A fitted model's guesses (not calculations):

ML-r2SCAN run on glassy Fe₃₅Zn₉B₂₄N₃₂ (at.%) (remark: a learned potential made the glass) finished: formation energy E_f = -0.11 eV per atom
ML-r²SCAN+rVV10 run on glassy Sn₇Ge₈Sb₃Se₈₂ (at.%) (remark: a learned potential made the glass) finished: formation energy E_f = -0.07 eV per atom
ML-r²SCAN+rVV10 run on glassy N₅₇Si₄₃ (ρ = 2.952 g/cm³) (remark: a learned potential made the glass) finished: formation energy E_f = -1.03 eV per atom
ML-r²SCAN+rVV10 run on glassy Co₅₂Ti₂₁H₂₇ (at.%, ρ = 1.552 g/cm³) (remark: a learned potential made the glass) finished: formation energy E_f = -0.04 eV per atom
ML-r2SCAN run on melt-quenched amorphous Zr₅₁W₄₉ (at.%) (remark: a learned potential made the glass) finished: formation energy E_f = 0.27 eV per atom
ML-r²SCAN+rVV10 run on glassy Cu₅₄As₃₃S₁₃ (at.%) (remark: a learned potential made the glass) finished: formation energy E_f = 0.06 eV per atom
ML-r²SCAN+rVV10 run on glassy Ag₁₆Sb₁₈Te₂₃Se₄₃ (at.%) (remark: a learned potential made the glass) finished: formation energy E_f = -0.04 eV per atom
ML-r²SCAN+rVV10 run on glassy (Al₂O₃)₀.₆(HfO₂)₀.₂₈₈(ZrO₂)₀.₁₁₂ (remark: a learned potential made the glass) finished: formation energy E_f = -3.36 eV per atom
ML-r²SCAN+rVV10 run on glassy (PbO)₀.₄₃₁(BaO)₀.₃₇₁(Lu₂O₃)₀.₁₆₂(Bi₂O₃)₀.₀₃₆ (remark: a learned potential made the glass) finished: formation energy E_f = -2.44 eV per atom
ML-r²SCAN+rVV10 run on glassy Al₀.₈₂Zr₀.₁₈O₀.₄₃N₀.₇₇ (remark: a learned potential made the glass) finished: formation energy E_f = -2.04 eV per atom
ML-r²SCAN+rVV10 run on amorphous Ta21Sb14Si40Se25 (remark: a learned potential made the glass) finished: formation energy E_f = -0.17 eV per atom
ML-r²SCAN+rVV10 run on a-Ti0.84Bi0.16O1.92 (remark: a learned potential made the glass) finished: formation energy E_f = -3.04 eV per atom
ML-r²SCAN+rVV10 run on amorphous Hf75Ni25 oxynitride with 41% N (remark: a learned potential made the glass) finished: formation energy E_f = -2.55 eV per atom
ML-r²SCAN+rVV10 run on glassy (HfO₂)₀.₇₁₃(ZrO₂)₀.₂₂₃(Al₂O₃)₀.₀₄₈(La₂O₃)₀.₀₁₆ (remark: a learned potential made the glass) finished: formation energy E_f = -3.69 eV per atom
ML-r²SCAN+rVV10 run on glassy (ZrO₂)₀.₆₆₇(Al₂O₃)₀.₁₃(SnO₂)₀.₁₂₄(GeO₂)₀.₀₇₉ (remark: a learned potential made the glass) finished: formation energy E_f = -3.21 eV per atom
ML-r²SCAN+rVV10 run on amorphous B71Mg17Si12 oxynitride with 26% N (remark: a learned potential made the glass) finished: formation energy E_f = -2.17 eV per atom